Surrogate-model predictions

Crystal & Space group & Case & Method & Result \\
\hline
4H-SiC & P63mc & Ag on C's site next to interstitial K & surrogate HSE06 & E_bind (Fermi level at the conduction band minimum, energy released on pairing) 1.95 eV \\
o-hafnia & Pca2_1 & rhenium–zirconium complex (ReHf–ZrHf) & estimated HSE06 & E_bind (Re_Hf^2- + Zr_Hf^0 ⇌ (Re_Hf-Zr_Hf)^2-, energy released on pairing) 0.09 eV \\
diamond cubic Si & Fd-3m & Mg on Si's site next to vanadium (V, which isn't a vacancy) on Si's site & ML-predicted HSE06 & E_bind (Fermi level at the conduction band minimum, energy released on pairing) 0.99 eV \\
wurtzite GaN & P63mc & interstitial Be next to interstitial F & ML-HSE06 & E_bind (Be_i^2+ + F_i^- ⇌ (Be_i-F_i)^+, energy released on pairing) 1.62 eV \\